Surrogate-model predictions

Task: estimate the estimated r2SCAN result for migration of the B interstitial in MgO (q=+1).
Answer: migration barrier 1.92 eV

Q: What does ML-HSE06 give for the Si<sub>Hf</sub>–O<sub>i</sub> center in ordered Hf<sub>0.5</sub>Zr<sub>0.5</sub>O<sub>2</sub> (Pc) (ordered alloy)?
A: The binding energy (> 0 is attractive) for E<sub>F</sub> at midgap is 0.92 eV.

Task: estimate the surrogate HSE06 result for Pd migration by the interstitial mechanism in YF3 (Pnma) (orthorhombic, charge 0).
Answer: migration barrier 0.74 eV

Task: estimate the estimated HSE06 result for the Ga<sub>O</sub>–I<sub>O</sub> center in zircon-type ZrSiO<sub>4</sub> (remark: shallow levels aren't counted).
Answer: (0/-1) charge transition level above the VBM 4.84 eV

Q: What does ML-HSE06 give for the Te<sub>As</sub>–Fe<sub>i</sub> center in GaAs?
A: The binding energy (> 0 is attractive) for (Te<sub>As</sub>–Fe<sub>i</sub>)<sup>••</sup> from Te<sub>As</sub><sup>•</sup> + Fe<sub>i</sub><sup>•</sup> is -0.35 eV.

Task: estimate the surrogate HSE06 result for the N<sub>O</sub>–Ni<sub>i</sub> center in HfSiO<sub>4</sub> (I4<sub>1</sub>/amd).
Answer: binding energy (> 0 is attractive) for (N<sub>O</sub>–Ni<sub>i</sub>)′ from N<sub>O</sub>′ + Ni<sub>i</sub><sup>×</sup> 0.43 eV

Task: estimate the ML-predicted HSE06 result for migration of the Nb interstitial in cuprite Cu<sub>2</sub>O (q=+1).
Answer: migration barrier 0.69 eV

Task: estimate the ML-predicted HSE06 result for the Nb<sub>Hf</sub>–Zr<sub>Hf</sub> center in monoclinic HfO<sub>2</sub> (P2<sub>1</sub>/c).
Answer: binding energy (> 0 is attractive) for (Nb<sub>Hf</sub>–Zr<sub>Hf</sub>)<sup>•</sup> from Nb<sub>Hf</sub><sup>•</sup> + Zr<sub>Hf</sub><sup>×</sup> 0 eV

Q: What does estimated HSE06 give for C on Si's site next to interstitial C in α-quartz SiO2 (P3221)?
A: The binding energy (> 0 is attractive) for (C<sub>Si</sub>–C<sub>i</sub>)<sup>•</sup> from C<sub>Si</sub><sup>×</sup> + C<sub>i</sub><sup>•</sup> is 2.42 eV.

Task: estimate the ML-HSE06 result for the Be<sub>Si</sub>–Sc<sub>C</sub> center in 4H-SiC.
Answer: binding energy (> 0 is attractive) for E<sub>F</sub> at the CBM -0.01 eV

Task: estimate the ML-HSE06 result for the Ga<sub>Mo</sub>–V<sub>Mo</sub> center in molybdenite (MoS<sub>2</sub>) (P6<sub>3</sub>/mmc) (remark: shallow levels aren't counted).
Answer: (-1/-2) charge transition level above the VBM 0.58 eV

Task: estimate the ML-predicted HSE06 result for the Ag<sub>Al</sub>–N<sub>O</sub> center in theta-Al<sub>2</sub>O<sub>3</sub> (remark: shallow levels aren't counted).
Answer: (0/-1) charge transition level above the VBM 2.06 eV

Task: estimate the surrogate HSE06 result for the P<sub>Ge</sub>–Li<sub>i</sub> center in zinc-blende Si<sub>0.5</sub>Ge<sub>0.5</sub> (ordered alloy) (remark: shallow levels aren't counted).
Answer: (+2/0) charge transition level above the VBM 0.79 eV

Q: What does ML-HSE06 give for a substitutional Na dopant complexed with vanadium in an interstitial position in Si?
A: The binding energy (> 0 is attractive) for (Na<sub>Si</sub>–vanadium<sub>i</sub>)<sup>×</sup> from Na<sub>Si</sub>′ + vanadium<sub>i</sub><sup>•</sup> is 1.6 eV.

Task: estimate the estimated HSE06 result for the Al<sub>B</sub>–Cu<sub>i</sub> center in c-BAs.
Answer: binding energy (> 0 is attractive) for neutral defects 0.17 eV

Task: estimate the surrogate HSE06 result for the Y<sub>Ca</sub>–N<sub>i</sub> center in CaF<sub>2</sub> (Fm-3m) (remark: shallow levels aren't counted).
Answer: (+1/0) charge transition level above the VBM 3.68 eV

Q: What does estimated HSE06 give for the C<sub>Al</sub>–Ni<sub>i</sub> center in AlN?
A: The binding energy (> 0 is attractive) for (C<sub>Al</sub>–Ni<sub>i</sub>)′′′ from C<sub>Al</sub>′′′ + Ni<sub>i</sub><sup>×</sup> is 2.65 eV.

Task: estimate the ML-HSE06 result for Sn on Ga's site next to Ta on Ga's site in β-Ga2O3 (C2/m).
Answer: binding energy (> 0 is attractive) for (Sn<sub>Ga</sub>–Ta<sub>Ga</sub>)<sup>••</sup> from Sn<sub>Ga</sub><sup>•</sup> + Ta<sub>Ga</sub><sup>•</sup> -0.35 eV

Q: What does estimated HSE06 give for the Be<sub>Zr</sub>–Ti<sub>Zr</sub> center in monoclinic ZrO<sub>2</sub> (P2<sub>1</sub>/c) (remark: shallow levels aren't counted)?
A: The (+2/+1) charge transition level above the VBM is 0.39 eV.

Task: estimate the surrogate HSE06 result for the Ni<sub>La</sub>–S<sub>O</sub> center in hexagonal La<sub>2</sub>O<sub>3</sub> (remark: shallow levels aren't counted).
Answer: (-1/-2) charge transition level above the VBM 4.18 eV

Task: estimate the ML-estimated HSE06 result for the Na<sub>Ge</sub>–Te<sub>O</sub> center in α-quartz GeO<sub>2</sub> (P3<sub>1</sub>21).
Answer: binding energy (> 0 is attractive) for (Na<sub>Ge</sub>–Te<sub>O</sub>)<sup>••</sup> from Na<sub>Ge</sub><sup>•</sup> + Te<sub>O</sub><sup>•</sup> 6.2 eV

Task: estimate the ML-predicted r2SCAN result for migration of the Ar interstitial in rhombohedral YOF (q=0).
Answer: migration barrier 1.39 eV

Task: estimate the ML-estimated HSE06 result for the Cu<sub>i</sub>–Ni<sub>i</sub> center in sinoite (Si<sub>2</sub>N<sub>2</sub>O) (remark: shallow levels aren't counted).
Answer: (+3/+2) charge transition level above the VBM 0.15 eV

Q: What does ML-estimated r2SCAN give for migration of the Re interstitial in Ge (q=+1)?
A: The migration barrier is 1 eV.

Q: What does estimated HSE06 give for the As<sub>N</sub>–Y<sub>Ga</sub> center in GaN?
A: The binding energy (> 0 is attractive) for neutral defects is -0.37 eV.

Q: What does surrogate HSE06 give for the Ge<sub>In</sub>–Sb<sub>In</sub> center in cubic In<sub>2</sub>O<sub>3</sub>?
A: The binding energy (> 0 is attractive) for Fermi level at the host's own trapped hole's level is -0.58 eV.

Task: estimate the ML-estimated HSE06 result for the Cu<sub>i</sub>–Ni<sub>i</sub> center in rhombohedral LaAlO<sub>3</sub> (R-3c).
Answer: binding energy (> 0 is attractive) for (Cu<sub>i</sub>–Ni<sub>i</sub>)<sup>••••</sup> from Cu<sub>i</sub><sup>••</sup> + Ni<sub>i</sub><sup>••</sup> -0.33 eV

Task: estimate the ML-predicted r2SCAN result for migration of the Sb interstitial in rhombohedral LiTaO<sub>3</sub> (q=-1).
Answer: migration barrier 0.74 eV

Task: estimate the ML-estimated HSE06 result for the Sc<sub>Zn</sub>–Zr<sub>Zn</sub> center in ZnSe.
Answer: binding energy (> 0 is attractive) for E<sub>F</sub> at the VBM -0.6 eV

Task: estimate the ML-predicted HSE06 result for the Be<sub>B</sub>–Li<sub>i</sub> center in hexagonal BN.
Answer: binding energy (> 0 is attractive) for neutral defects 6.03 eV

Task: estimate the ML-predicted HSE06 result for the In<sub>Si</sub>–Mg<sub>Si</sub> center in beta-Si<sub>3</sub>N<sub>4</sub>.
Answer: binding energy (> 0 is attractive) for (In<sub>Si</sub>–Mg<sub>Si</sub>)<sup>•</sup> from In<sub>Si</sub><sup>•</sup> + Mg<sub>Si</sub><sup>×</sup> 0.86 eV

Task: estimate the ML-HSE06 result for the Ag<sub>Ga</sub>–O<sub>P</sub> center in GaP.
Answer: binding energy (> 0 is attractive) for (Ag<sub>Ga</sub>–O<sub>P</sub>)′ from Ag<sub>Ga</sub>′′ + O<sub>P</sub><sup>•</sup> 1.75 eV